{"formula": "Rb₃IrO₄ (rubidium iridium oxide)", "sg": "Cmcm", "xc": "ML-HSE06", "predicted E_gap [eV]": 2.22}
{"formula": "CsLiGa4Sb2Te4", "sg": "C2", "xc": "ML-optB86b-vdW", "predicted E_gap [eV]": 0.54}
{"formula": "ZrAuZn4", "sg": "I4/mmm", "xc": "ML-r2SCAN", "enthalpy of formation [eV atom⁻¹]": -0.28}
{"formula": "ZnₓCd₁₋ₓSe (x = 0.5)/Hg₀.₂₅Cd₀.₇₅S₀.₃₇₅Se₀.₆₂₅ (substrate: GaAs(001))", "xc": "ML-HSE06 with spin–orbit coupling", "remark": "this method failed a lab check", "valence-band edge of Zn₀.₅Cd₀.₅Se above that of Hg₀.₂₅Cd₀.₇₅S₀.₃₇₅Se₀.₆₂₅ [eV]": -0.05}
{"formula": "tetragonal TiAl(001)/tetragonal GeO₂(100) junction", "xc": "ML-r2SCAN+rVV10", "remark": "this method failed a lab check", "interfacial work of separation [J/m^2]": 5.02}
{"formula": "Al4InGa3Sb6As2", "sg": "P-1", "case": "Ga and Sb on each other's sites, charge: 0", "xc": "ML-r2SCAN", "formation energy of a close antisite pair [eV]": 1.12}
{"formula": "Al0.5625Ga0.4375N/In0.125Al0.875N on GaN(0001)", "xc": "ML-HSE06 with spin–orbit coupling", "remark": "this method failed a lab check", "conduction-band edge of In₀.₁₂₅Al₀.₈₇₅N above that of Al₀.₅₆₂₅Ga₀.₄₃₇₅N [eV]": -0.04}
{"formula": "Y0.5La0.5ScO3/BiSc0.75Al0.25O3 heterostructure, coherently strained to (001)-oriented PrScO3", "xc": "an ML model of a dielectric-dependent hybrid with spin–orbit coupling", "remark": "this method failed a lab check", "conduction-band edge of BiAl₀.₂₅Sc₀.₇₅O₃ above that of La₀.₅Y₀.₅ScO₃ [eV]": -1.99}
{"formula": "hexagonal ZnS(101̄0) [4H polytype]/cubic BaSnO₃(100) stack", "xc": "ML-r2SCAN+rVV10 with HSE06 band edges", "valence-band edge of ZnS above that of BaSnO₃ [eV]": 1.09}
{"formula": "ordered Hf₀.₇₅Zr₀.₂₅O₂", "sg": "P1", "case": "Co atom occupying a Zr lattice site (Co_Zr)", "xc": "ML-HSE06", "remark": "further charges may be stable", "(-1/0) CTL above the VBM [eV]": 0.94}
{"formula": "amorphous Si77Al9Ti7Y7 oxynitride with 5% N", "xc": "ML-r2SCAN", "remark": "a learned potential made the glass", "formation energy per atom [eV atom⁻¹]": -2.88}
{"formula": "RbAgMoS₄ (rubidium silver molybdenum sulfide)", "sg": "I4̄", "case": "(110) facet", "xc": "ML-r2SCAN+rVV10", "specific surface energy [J/m^2]": 0.28}
{"formula": "Mg₈GaTi₇F₄₈ (magnesium gallium titanium fluoride)", "sg": "R3̄", "xc": "ML-r2SCAN0", "enthalpy of formation [eV atom⁻¹]": -3.71}
{"formula": "Sr₆Mg₇H₂₆ (strontium magnesium hydride)", "sg": "Immm", "xc": "ML-HSE06", "ε_inf": 3.88}
{"formula": "Al₂Cu₂S₃Te", "sg": "C2", "xc": "ML-r2SCAN", "valence-band hole effective mass [m0]": 1.06}
{"formula": "Zr₃Mg₂Se₈ (zirconium magnesium selenide)", "sg": "C2/m", "case": "Sb atom occupying a Se lattice site (Sb_Se)", "xc": "ML-HSE06", "remark": "further charges may be stable", "(-1/0) CTL above the VBM [eV]": 0.74}
{"formula": "CaScPt₄Ge₂ (calcium scandium platinum germanide)", "sg": "P2₁/m", "xc": "ML-r2SCAN", "shear modulus G [GPa]": 45.1}
{"formula": "CaPbS2", "sg": "R-3m", "xc": "ML-r2SCAN+rVV10", "bulk modulus B0 [GPa]": 62}
{"formula": "Cs6PtGa4S10", "sg": "C2/m", "xc": "ML-r2SCAN+rVV10", "average lattice thermal conductivity κL at 300 K without isotope scattering (Boltzmann transport equation, r2SCAN) [W m-1 K-1]": 0.51}
{"formula": "MgTiF₂ (magnesium titanium fluoride)", "sg": "Fm3̄m", "case": "(111) facet", "xc": "ML-r2SCAN", "WF [eV]": 3.31}
{"formula": "ZrGa/4H-SiC(0001̄) stack", "xc": "ML-r2SCAN", "specific interfacial energy [J/m^2]": 1.81}
{"formula": "AcRh₆Ga₄ intermetallic", "sg": "P6̄m2", "case": "(101̄0) facet", "xc": "ML-r2SCAN", "specific surface energy [J/m^2]": 1.72}
{"formula": "Ca₃Co₃Ge₇Lu₂Sn₅", "sg": "Pmmn", "xc": "ML-r2SCAN", "shear modulus G [GPa]": 49}
{"formula": "UZn2P2", "sg": "P4/nmm", "case": "(100) surface", "xc": "ML-r2SCAN", "WF [eV]": 4.05}